Machine-learning estimates, not calculations

## hafnon, HfSiO4, single B atom replacing Si as a nearest neighbour of the Re_Hf substitutional defect
ML-estimated HSE06 results
fixed-charge binding energy for B_Si(-1) + Re_Hf(+1) → B_Si–Re_Hf(0): 0.5 eV

## 2H-MoS2 in P63/mmc, Be_i-Co_i pair
surrogate HSE06 results
binding energy (positive if they attract) (between neutral defects): 0.43 eV